Machine-learning estimates, not calculations

compound, space group, system, method, migration barrier [eV]
carbon (C), Fd-3m, "diffusion of interstitial Pd, diamond-cubic, charge state +2", estimated DFT-r2SCAN, 3.44
zinc telluride (ZnTe), -, "diffusion of interstitial Ta, charge state +1", estimated DFT-r2SCAN, 0.95
yttrium oxyfluoride (YOF), R-3m, "diffusion of interstitial Sb, rhombohedral, charge state +1", estimated DFT-r2SCAN, 1.43
LAO (LaAlO3), R-3c, "diffusion of interstitial Se, rhombohedral, charge state 0", ML-estimated DFT-r2SCAN, 1.19
gallium phosphide (GaP), -, "V_Ga-mediated K_Ga diffusion, charge state -5", ML-DFT-r2SCAN, 2.32
gallium nitride (GaN), -, "diffusion of interstitial Zr, charge state +2", estimated DFT-HSE06, 1.86
ordered Hf0.5Zr0.5O2, Pc, "diffusion of interstitial Bi, ordered ferroelectric, charge state +5", ML-estimated DFT-HSE06, 2.6
ZrO2, P21/c, "Te migration by the interstitial mechanism, monoclinic, charge +6", surrogate DFT-r2SCAN, 2.6
TiO2, P42/mnm, "In migration by the interstitial mechanism, rutile, charge +1", surrogate DFT-r2SCAN, 1.23
titanium nitride (TiN), -, V_N-mediated Zr_N diffusion, ML-predicted DFT-r2SCAN, 3.63
silicon (Si), -, "V_Si-mediated Re_Si diffusion, charge state 0", ML-DFT-r2SCAN, 1.89
Ga2O3, C2/m, "P migration by the interstitial mechanism, β-phase, charge -1", surrogate DFT-r2SCAN, 0.94
La2O3, P-3m1, "Br migration by the interstitial mechanism, hexagonal, charge +1", ML-DFT-HSE06, 1.11
BeO, P63mc, "Au migration by the interstitial mechanism, wurtzite, charge 0", surrogate DFT-r2SCAN, 0.84
ZnSe, F-43m, "Be migration by the vacancy mechanism, zinc-blende, on Zn's site, paired with a vacancy of Zn, charge -2", ML-DFT-r2SCAN, 1.55
silicon carbide (SiC), F-43m, "V_Si-mediated Ta_Si diffusion, 3C, charge state 0", ML-DFT-r2SCAN, 4.78
aluminum arsenide (AlAs), -, "diffusion of interstitial Sb, charge state +1", ML-predicted DFT-r2SCAN, 0.98
zirconium silicate (ZrSiO4), I41/amd, "diffusion of interstitial As, zircon-type, charge state +1", ML-estimated DFT-HSE06, 0.51
titanium carbide (TiC), Fm-3m, "V_Ti-mediated Fe_Ti diffusion, rock-salt", ML-estimated DFT-r2SCAN, 5.16
GeO2, P42/mnm, "C migration by the interstitial mechanism, rutile, charge +4", ML-DFT-r2SCAN, 1.25
scandia (Sc2O3), Ia-3, "V_Sc-mediated Re_Sc diffusion, bixbyite, charge state +1", estimated DFT-HSE06, 3.36
hafnia (HfO2), P21/c, "V_O-mediated Se_O diffusion, monoclinic, charge state 0", ML-estimated DFT-HSE06, 3.24
Ir, Fm-3m, "O migration by the vacancy mechanism, fcc, on Ir's site, paired with a vacancy of Ir", ML-predicted DFT-r2SCAN, 1.65
zinc oxide (ZnO), -, "V_Zn-mediated Nb_Zn diffusion, charge state +1", ML-estimated DFT-r2SCAN, 1.71